Estimates, from a fitted model

Columns: ML-estimated enthalpy of formation ΔH_f [eV/atom]; ML-estimated total thermal conductivity [W m⁻¹ K⁻¹]
P63/mmc Al0.96Ni1.04Ta | -0.44 11.5
Ir2Sn3 | -0.35 9.8
tellurium(IV) bromide | -0.39 0.54
RbGa4BrO9 | -1.66 1.91
Cu5Si3 | -0.06 58
Rb2Ti3Tl6Cd2Cl24 | -1.55 0.418
Cu14NiGe3 | -0.04 46.3
RbYbF4 | -3.89 2.07
Nd2Ag4Te4Se5 | -0.78 7.0
CsLu3Cl9Br | -2.52 0.91
ErS0.89Te0.11I | -1.95 1.37
ErF2KO | -3.68 2.78
Pd2Ni | -0.04 94
Co2PtAl | -0.47 55
I4/mmm Sr2BeN2 | -0.90 3.22
Ni2Sn3 | -0.25 37.1
Cmcm GaBMo | -0.35 27.0
PrPt1.25Zn0.75 | -0.93 12.2
titanium orthosilicate | -3.20 6.1
Li3Ge2 | -0.32 12.8
KClSe4 | -0.58 0.81
NH4Ga(SO4)2 | -1.32 1.52
CsAgS | -0.83 0.61
Sm6RuO11 | -3.34 1.99
MnPdO2 | -1.43 36.9
Er2AgICl6 | -2.02 0.50
C2/m RbCd5Cl11 | -1.46 0.89
Au4Pt3 | 0.03 103
Cmcm VS5 | -0.47 4.38
SrH7Al4 | -0.21 10.0
RuI2O | -0.56 2.66
CeEu6Fe2Ge5 | -0.70 1.27